Calculated results with some random noise added

crystal, system, theory, migration enthalpy (along [0 0 1]) [eV]
HfO2, "Ag atom at an interstitial site in charge state +1, polar orthorhombic", approximate r2SCAN, 1.12